# Approximate values from a learned model for real and hypothetical materials (not simulated directly)

Cu1 Er1 O8 W2 [P1̄] / ML-DFT-r2SCAN / r2SCAN-calculated ε_inf: 5.19
Li2 O6 Si1 Te1 [R3] / ML-DFT-r2SCAN / r2SCAN-calculated ε_inf: 3.24
ordered Mg₀.₂₅Cd₀.₇₅Se [Amm2] / ML-HSEsol / high-frequency dielectric constant ε_∞: 5.48
Lu1 Ni1 Sb1 [F4̄3m] / ML-DFT-HSE06 / high-frequency dielectric constant ε_∞: 15.6
Ca3Ga2As4 [C2/c] / ML-DFT-HSE06 / high-frequency dielectric constant ε_∞: 9.4
B2 O6 Sr1 Zr1 [R3̄] / ML-HSE06, on the structure from r2SCAN / electronic contribution to the relative permittivity at the HSE06 level: 3.06
Cu1 Li2 N2 Sc1 [R3̄m] / ML-DFT-r2SCAN / r2SCAN-calculated ε_inf: 7.98
La2ZnSi2N5 [P21212] / ML-DFT-r2SCAN / high-frequency dielectric constant ε_∞: 7.07
As2 Hf2 Mg1 O10 [P2₁/c] / ML-DFT-r2SCAN / high-frequency dielectric constant ε_∞: 3.34
F6 Ga1 P1 [C2] / ML-DFT-HSE06 / high-frequency dielectric constant ε_∞: 2.22
K2LiVO4 [P21/c] / ML-r2SCAN and HSE06 / high-frequency dielectric constant ε_∞: 2.66
F2 Fr1 Hg1 N1 O3 [P6₃/mmc] / ML-DFT-HSE06 / high-frequency dielectric constant ε_∞: 2.48